| Formula | Space group | System | Theory | Remark | Result |
|---|---|---|---|---|---|
| Al3N2Ni | Cmmm | - | ML-r²SCAN | - | formation energy -1.0 eV atom⁻¹ |
| amorphous SiO2–HfO2 dielectric stack incorporating a layer of Lu–Gd–O with cation fractions of 75% Lu and 25% Gd | - | - | ML-r²SCAN | a learned potential made the glass; this method failed a lab check; the HfO2 is largely crystalline | shift in threshold voltage -0.29 V |
| bilayer of IrMnSe4 | - | - | ML-r²SCAN+rVV10 | this method failed a lab check | separation energy per unit area 0.41 J/m2 |
| Sc11C2N5 | R-3c | - | ML-r²SCAN | - | elastic shear modulus 80 GPa |
| Cl solute in Al at 500 K | - | - | ML-r²SCAN | - | intergranular segregation free energy -1.4 eV |
| Cs2S4SbSeV(001) surface | Pnma | - | ML-r²SCAN+rVV10 | - | γ_surf 0.2 J/m2 |
| LaScO3/AgNbO3 heterojunction, coherently strained to (001)-oriented KTaO3 | - | - | an ML model of a dielectric-dependent hybrid with spin–orbit coupling | this method failed a lab check | conduction band lineup (second layer measured from the first layer) -3.2 eV |
| In2S13Tl6Zn | P42/nmc | interstitial In (In_i) | ML-HSE | further charges may be stable | donor level (+/0) above Ev 1.2 eV |
| F32Mo7Os | Ia-3d | - | ML-r²SCAN+U | - | formation energy -2.6 eV atom⁻¹ |
| amorphous Ga-Al-O-N (cation ratio Ga:Al = 94:6, N/(N+O) = 0.3) | - | - | ML-HSE | a learned potential made the glass | estimated Eg (with band tails) 3.2 eV |
| BaS(100)/MoSe2(0001) interface | - | - | ML-r²SCAN+rVV10 | this method failed a lab check | work of separation per unit area 0.4 J/m2 |
| Al2Cs6Se5Te9Zr3 | P-1 | temperature: 300 | ML-r²SCAN | - | isotropic average of the lattice thermal conductivity tensor at 300 K without isotopic disorder (phonon Boltzmann equation, r2SCAN meta-GGA) 0.29 W m⁻¹ K⁻¹ |